Approximate values from a learned model for materials that may not exist (not simulated directly):

Calculations on Fe (110) on a CaCO3 (10−14) (calcite type) substrate with ML-r²SCAN+rVV10 with HSE06 band edges yield an electron barrier of 3.30 eV.
Calculations on Bi (0001) on a NaF (110) (rock salt type) substrate with ML-r²SCAN+rVV10 with HSE06 band edges yield an electron barrier of 4.17 eV.
Calculations on Cd (0001) on a Sc2Si2O7 (110) (thortveitite type) substrate with ML-r²SCAN+rVV10 with HSE06 band edges yield an electron barrier of 1.62 eV.
Calculations on Rh(111) on Ga2O3(01−12) (corundum structure) with ML-r²SCAN+rVV10 with HSE06 band edges yield an electron barrier of 1.68 eV.
With ML-r²SCAN+rVV10 with HSE06 band edges, we obtain for In (101) on a LiNbO3 (11−20) (lithium niobate type) substrate an electron barrier of 0.58 eV.
With ML-r²SCAN+rVV10 with HSE06 band edges, we obtain for RuAl(110) on Nb2O5(111) (B-type pentoxide structure) an electron barrier of 0.55 eV.
With ML-r²SCAN+rVV10 with HSE06 band edges, we obtain for Ta (110) on a SnO2-terminated BaSnO3 (001) (cubic perovskite type) substrate an electron barrier of -0.65 eV.
With ML-r²SCAN+rVV10 with HSE06 band edges, we obtain for Sr (111) on a CaTiO3 (100) (orthorhombic perovskite type) substrate an electron barrier of -0.01 eV.
With ML-r²SCAN+rVV10 with HSE06 band edges, we obtain for Sn (100) on a BeAl2O4 (101) (olivine type) substrate an electron barrier of 4.57 eV.
With ML-r²SCAN+rVV10 with HSE06 band edges, we obtain for CuAu (101) on a ZrO2 (110) (polar orthorhombic hafnia structure) substrate an electron barrier of 2.48 eV.
With ML-r²SCAN+rVV10 with HSE06 band edges, we obtain for Ta (110) on a CaSnO3 (001) (orthorhombic perovskite type) substrate an electron barrier of 0.15 eV.
Calculations on Rh(001) on ZnO(11−20) (wurtzite structure) with ML-r²SCAN+rVV10 with HSE06 band edges yield an electron barrier of 0.36 eV.